Machine-learning estimates, not calculations

FeRh(100) with a Pt(100) overlayer was studied in estimated r2SCAN+rVV10, where its work of separation equals 5.4 J/m².
P-3m1 Ti2O(01-11) on Fdd2 Au2O3(110) was studied in estimated r2SCAN+rVV10 (remark: this method failed a lab check: work of separation), where its work of separation equals 6.61 J/m².
Within estimated r2SCAN+rVV10, tetragonal GeO₂(100) with a Hf₃Al₃C₅(0001) overlayer (remark: this method failed a lab check: work of separation) is found to have a work of separation of 3.13 J/m².
Within estimated r2SCAN+rVV10, PtS₂(0001) with a NbC(100) overlayer (remark: this method failed a lab check: work of separation) is found to have a work of separation of 1.02 J/m².
cubic CdS(110) with an ErAuSn(110) overlayer was studied in estimated r2SCAN+rVV10, where its work of separation equals 1.43 J/m².
Within estimated r2SCAN+rVV10, PrHg(100) with a Ni₃Si(110) overlayer is found to have a work of separation of 3.75 J/m².
Within estimated r2SCAN+rVV10, TiSi₂(010) (Cmcm) with a Li(110) overlayer is found to have a work of separation of 2.4 J/m².
Within estimated r2SCAN+rVV10, Nb₃Au(111) with a NdGa₂(0001) overlayer is found to have a work of separation of 3.48 J/m².
Within estimated r2SCAN+rVV10, a La(001) coating on LaGaO₃(010) (orthorhombic perovskite structure) (remark: this method failed a lab check: a work of adhesion's change between two substrates) is found to have a work of separation of 3.55 J/m².
Within estimated r2SCAN+rVV10, ZnO(112̄0) with a MnAs(101̄0) overlayer (remark: this method failed a lab check: work of separation) is found to have a work of separation of 0.98 J/m².
Ru₅Si₃(010) with a MnPt(001) overlayer was studied in estimated r2SCAN+rVV10, where its work of separation equals 4.08 J/m².
Within estimated r2SCAN+rVV10, P213 CoSi(110) on Fm-3m LaP(100) (remark: this method failed a lab check: work of separation) is found to have a work of separation of 1.68 J/m².
Within estimated r2SCAN+rVV10, P63/mmc Zr(10-11) on P63/mmc NiSb(10-11) is found to have a work of separation of 3.76 J/m².
Within estimated r2SCAN+rVV10, Cu₂GeS₃(010) with a HfMo₂(110) overlayer (remark: this method failed a lab check: work of separation) is found to have a work of separation of 3.63 J/m².
P63/mmc C(0001) on R32 Ni3S2(10-11) was studied in estimated r2SCAN+rVV10, where its work of separation equals 0.39 J/m².
P63/mmc C(0001) on Pm-3m HoMg(110) was studied in estimated r2SCAN+rVV10, where its work of separation equals 1.04 J/m².